Q: What does ML-r2SCAN on a learned potential's paths give for calcium hopping between interstitial positions in Ca1 O5 Si1 Zr1 in #2 (ion charge: 2, path: the easiest)?
A: The migration barrier is 0.85 eV.

Q: What does ML-r²SCAN give for Ag5 Cl12 In2 in #12?
A: The predicted band gap is 0.00 eV.

Task: estimate the ML-r²SCAN result for Mn2 Sb1 Ti5 in #139.
Answer: energy of formation -0.23 eV per atom

Q: What does ML-r2SCAN+rVV10 give for BiBr2Cl in C2/m?
A: The bulk modulus is 13.0 GPa.

Task: estimate the ML-r²SCAN result for an isolated Y impurity in body-centered cubic elemental tantalum.
Answer: heat of solution from its element 2.10 eV

Q: What does ML-r²SCAN give for Ni3Sn4 in contact with AlGaN2(0001)?
A: The interface energy is 1.58 J/m².

Task: estimate the ML-r2SCAN+rVV10 result for In2 Sn1 Te4 in #82.
Answer: energy of formation -0.29 eV per atom

Task: estimate the ML-r2SCAN+D4 result for HfTiNbFeP8 in Pm.
Answer: predicted band gap 0.00 eV